Estimated by a model fitted to DFT

With surrogate r2SCAN+rVV10, we obtain for Im-3m Mo(110) on P-3m1 Tm2O2S(0001) (remark: this method failed a lab check: work of separation) an ideal work of separation (W$_{sep}$) of 2.21 J m⁻².
With surrogate r2SCAN+rVV10, we obtain for cubic Li$_2$S (111)/tetragonal LuPO$_4$ (100) an ideal work of separation (W$_{sep}$) of 0.54 J m⁻².